A native Zn interstitial in BaZn2As2 in P-3m1 was studied in ML-r2SCAN+rVV10 with HSE06 band edges (remark: further charges may be stable), where its transition level above valence band (+1/0) equals 0.55 eV.

A H interstitial defect in NaTlTa2O6 in Pnma was studied in ML-r2SCAN with HSE06 band edges (remark: further charges may be stable), where its transition level above valence band (+1/0) equals 2.94 eV.